Predictions of a model fitted to DFT for possibly hypothetical materials (not simulated directly)

compound, space group, method, interband ε2 (1.5 eV)
monoclinic Co₃NiTe₈, "C2/m, monoclinic", ML-r2SCAN+rVV10, 21.0
monoclinic IrRhCr₆, "C2/m, monoclinic", ML-DFT (r2SCAN), 38.1
SrTiIr6, Cmc21, ML-DFT (r2SCAN), 38.9
Sc4SiC2P, P-6m2, ML-DFT (r2SCAN), 15.9
orthorhombic Ag₇Ni₂ZnZrY₃, "Pbam, orthorhombic", ML-DFT (r2SCAN), 19.3
ScRu2Ge2, I4/mmm, ML-DFT (r2SCAN), 14.6
cubic Mo₇Ir₉, "Pm-3m, cubic", ML-DFT (r2SCAN), 46.8
Nb2Zn3Co, R-3m, ML-DFT (r2SCAN), 27.8
tetragonal ZnCo₂Sc₃, "P4/mmm, tetragonal", ML-DFT (r2SCAN), 14.7
Nb8V6CrSi4Ru, C2/m, ML-DFT (r2SCAN), 37.2
rhombohedral AlSc₂CuAs₄, "R3m, rhombohedral", ML-DFT (r2SCAN), 10.1
trigonal LiLa₂S₃, "P-3m1, trigonal", ML-DFT (r2SCAN), 1.88
tetragonal Al₂Nb₂Cr, "P4/mbm, tetragonal", ML-DFT (r2SCAN), 26.7
hexagonal VMn₃TiSc₃, "P-6, hexagonal", ML-DFT (r2SCAN), 23.7
tetragonal La₃BaGe₁₂, "P4/mmm, tetragonal", ML-DFT (r2SCAN), 32.1
Li3Hg, Fm-3m, ML-DFT (r2SCAN), 6.11
tetragonal RuCaLa, "P4/m, tetragonal", ML-DFT (r2SCAN), 24.2
tetragonal Cr₂ScSrTe₈, "I-4m2, tetragonal", ML-r2SCAN+U, 8.1
trigonal Al₂FePd₃La₂, "P3m1, trigonal", ML-DFT (r2SCAN), 17.9
trigonal TaAuSeO₆, "P-31c, trigonal", ML-DFT (r2SCAN), 3.49
BaScB12, P4/mmm, ML-DFT (r2SCAN), 2.65
orthorhombic WPt₃Co₅Ti₂, "Cmm2, orthorhombic", ML-DFT (r2SCAN), 38.8
BaMg3Ga2, C2/m, ML-DFT (r2SCAN), 22.7
orthorhombic HfGa₂N, "Immm, orthorhombic", ML-DFT (r2SCAN), 24.4